Estimated by a model fitted to DFT

ML-estimated HSE06 predicts that a hydrogen–carbon defect pair (H<sub>i</sub>–C<sub>Hf</sub>) in monoclinic HfO<sub>2</sub> has a complex binding energy for Fermi level at the host's own trapped hole's level (energy released on pairing) of 0.59 eV.
ML-estimated HSE06 predicts that S on O's site next to a vacancy of O in alpha-Al2O3 in R-3c (remark: shallow levels aren't counted) has a (0/+) donor level above the valence band of 4.27 eV.
surrogate HSE06 predicts that P on O's site next to a vacancy of Zr in monoclinic ZrO2 in P21/c has a complex binding energy for P<sub>O</sub><sup>+</sup> + Va<sub>Zr</sub><sup>4-</sup> ⇌ (P<sub>O</sub>-Va<sub>Zr</sub>)<sup>3-</sup> (energy released on pairing) of 2.76 eV.
ML-HSE06 predicts that a lithium–iron defect pair (Li<sub>Al</sub>–Fe<sub>Al</sub>) in AlN has a complex binding energy for Fe<sub>Al</sub><sup>0</sup> + Li<sub>Al</sub><sup>2-</sup> ⇌ (Fe<sub>Al</sub>-Li<sub>Al</sub>)<sup>2-</sup> (energy released on pairing) of 0.23 eV.
surrogate r²SCAN gives migration of the P<sub>O</sub>–Va<sub>O</sub> pair in α-quartz SiO<sub>2</sub> in #154 (+1 charge state) a migration barrier of 3.98 eV.
surrogate HSE06 gives Be on Si's site next to F on O's site in Si2N2O in Cmc21 (remark: shallow levels aren't counted) a (-/0) acceptor level above the valence band of 0.74 eV.
surrogate HSE06 predicts that a zirconium–carbon defect pair (Zr<sub>Al</sub>–C<sub>As</sub>) in AlAs has a complex binding energy for neutral pair from neutral constituents (energy released on pairing) of 2.41 eV.
ML-predicted HSE06 predicts that diffusion of interstitial chromium in ordered ferroelectric Hf<sub>0.5</sub>Zr<sub>0.5</sub>O<sub>2</sub> in #7 (+2 charge state) has a migration barrier of 2.23 eV.
surrogate HSE06 predicts that a sodium–boron defect pair (Na<sub>Si</sub>–B<sub>C</sub>) in 4H-SiC has a complex binding energy for Fermi level at the conduction band minimum (energy released on pairing) of -1.52 eV.
ML-predicted HSE06 gives a nitrogen–molybdenum defect pair (N<sub>O</sub>–Mo<sub>Ga</sub>) in beta-Ga<sub>2</sub>O<sub>3</sub> (remark: shallow levels aren't counted) a (0/+) donor level above the valence band of 2.61 eV.
ML-predicted HSE06 predicts that a molybdenum–arsenic defect pair (Mo<sub>Ga</sub>–As<sub>N</sub>) in GaN has a complex binding energy for As<sub>N</sub><sup>0</sup> + Mo<sub>Ga</sub><sup>0</sup> ⇌ (As<sub>N</sub>-Mo<sub>Ga</sub>)<sup>0</sup> (energy released on pairing) of 0.55 eV.
ML-estimated HSE06 gives As on Ga's site next to F on As's site in zinc-blende GaAs in F-43m a complex binding energy for As<sub>Ga</sub><sup>0</sup> + F<sub>As</sub><sup>0</sup> ⇌ (As<sub>Ga</sub>-F<sub>As</sub>)<sup>0</sup> (energy released on pairing) of 2.06 eV.
ML-HSE06 predicts that Cd on B's site next to Zn on B's site in h-BN in P63/mmc has a complex binding energy for Cd<sub>B</sub><sup>-</sup> + Zn<sub>B</sub><sup>-</sup> ⇌ (Cd<sub>B</sub>-Zn<sub>B</sub>)<sup>2-</sup> (energy released on pairing) of -0.98 eV.
estimated HSE06 predicts that a cobalt–vacancy defect pair (Co<sub>i</sub>–Va<sub>Si</sub>) in Si has a complex binding energy for Va<sub>Si</sub><sup>-</sup> + Co<sub>i</sub><sup>+</sup> ⇌ (Va<sub>Si</sub>-Co<sub>i</sub>)<sup>0</sup> (energy released on pairing) of 1.73 eV.
ML-estimated HSE06 predicts that a lithium–niobium defect pair (Li<sub>i</sub>–Nb<sub>Ti</sub>) in rutile TiO<sub>2</sub> has a complex binding energy for Nb<sub>Ti</sub><sup>0</sup> + Li<sub>i</sub><sup>+</sup> ⇌ (Nb<sub>Ti</sub>-Li<sub>i</sub>)<sup>+</sup> (energy released on pairing) of -0.04 eV.
ML-estimated HSE06 gives As on Ga's site next to S on P's site in zinc-blende GaP in F-43m a complex binding energy for As<sub>Ga</sub><sup>0</sup> + S<sub>P</sub><sup>+</sup> + 2 e⁻ ⇌ (As<sub>Ga</sub>-S<sub>P</sub>)<sup>-</sup> (energy released on pairing) of 0.75 eV.
surrogate HSE06 predicts that Cd on Zr's site next to interstitial H in ZrSiO4 in I41/amd (remark: shallow levels aren't counted) has a (-/0) acceptor level above the valence band of 0.83 eV.